Estimates, from a fitted model

# ML-estimated enthalpy of formation from the elements [eV per atom]; ML-estimated compression modulus [GPa]; ML-estimated Debye temperature [K]; ML-estimated melting point [K]
Na2Mn(SeO4)2 is -1.48 45 340 900
Ni0.96Cu0.04AsO5.5H4 is -1.23 56 455 840
Zn2N6 is 0.43 28 280 570
Zr3Sc2O is -1.13 110 344 1800
MoO is -1.40 230 489 1900
Gd0.82Ce0.18Ni3 is -0.36 130 301 1600
Te10Zr7 is -1.08 60 238 1800
TiCd3 (No. 139) is -0.05 77 242 1100
Si7As3 (No. 217) is -0.07 69 422 1200
CeSn6 is -0.34 56 198 920
Sn3Pt5 is -0.56 170 234 1500
RbCeF4 is -3.97 52 289 1300
Sr(AgO)2 is -1.33 77 238 1400
EuI3 is -1.50 17 116 840
NdCaO is -2.21 54 283 1800
MgZnTe2 is -0.81 43 207 1300
Ta0.94Ni0.06C0.99 is -0.67 330 561 3400
Ag2BeF4 is -2.14 50 201 760
LuBr3 is -2.12 18 136 1200
VMo9 is -0.06 260 446 2600
Rb2SnI2Cl2 is -1.46 13 129 700
Ag2PdF6 (No. 164) is -1.33 37 196 670
CsAgS is -0.83 17 131 940
LuFe5 (No. 191) is -0.09 130 354 1700